Estimated by a model fitted to DFT

crystal, symmetry, system, method, remark, result
monoclinic HfO2, -, Fe_i-H_i complex, estimated HSE06, shallow levels aren't counted, charge transition level (-2/-3) below the conduction band minimum 0.02 eV
zinc-blende InP, F-43m, nearest-neighbour configuration of Cl on the P sublattice and Nb occupying one In site, estimated HSE06, -, fixed-charge binding energy (q = +1) 0.68 eV